ML-r2SCAN predicts that Sn4ZrHf (Amm2) has a modulus of rigidity of 49 GPa. ML-r2SCAN and r2SCAN+rVV10 predicts that ZrN6 (P21/c) has a static ε_r of 11.0. ML-r2SCAN+rVV10 predicts that a Na2AlO4H4Cl(001) slab (P4/nmm) has a valence band maximum below the vacuum level of 6.65 eV. ML-r2SCAN predicts that a VAgLi2S4(100) slab (P-42m) (from the bulk band edges) has a valence band maximum below the vacuum level of 4.91 eV. ML-r2SCAN predicts that CeZnIn2GaN5 (Cmme) has a hole eff. mass of 1.21 mₑ. ML-r2SCAN+rVV10 predicts that a stack of two CuTe2Cl monolayers (remark: this method failed a lab check) has a W_sep of 0.329 J m⁻². ML-r2SCAN+rVV10 predicts that CeOTe (P4/nmm) has a heat of formation of -2.69 eV atom⁻¹. ML-r2SCAN+rVV10 gives Pmn21 Cu2ZnSiS4(010) on Pna21 ZnGeN2(010) (remark: this method failed a lab check) an ideal work of separation of 0.95 J m⁻². ML-r2SCAN+rVV10 gives ZnKI3 (Pm) an electron band mass of 0.47 mₑ. ML-r2SCAN+rVV10 predicts that a Pb2CuGd2KSe6(100) slab (Pmc21) has an E_surf of 0.56 J m⁻². ML-r2SCAN+D3 gives amorphous Sb9Se91 (remark: a learned potential made the glass) a predicted electronic band gap ignoring tail states of 1.40 eV. ML-r2SCAN+rVV10 predicts that amorphous Nb0.76Zr0.08Ti0.09Al0.07O2.345 (remark: a learned potential made the glass) has a ΔE_form of -2.96 eV atom⁻¹. ML-r2SCAN with HSE06's shift gives amorphous Si0.64Ca0.28Mg0.08OxNy (N/(N+O) = 0.22) (remark: a learned potential made the glass; this method failed a lab check) a predicted E_g (Tauc) of 5.56 eV. ML-r2SCAN predicts that Cd3Mg2Cs2O8 (Cmcm) has a predicted bandgap energy of 1.59 eV. ML-HSE06 + SOC gives the GaSb/Al0.875Ga0.125As0.3125Sb0.6875 interface, pseudomorphic on In0.25Al0.75As(001) (remark: this method failed a lab check) a conduction-band offset (Al0.875Ga0.125As0.3125Sb0.6875 minus GaSb) of -0.11 eV. ML-r2SCAN gives Ga2Zn3S6 (C2) a modulus of rigidity of 32.6 GPa.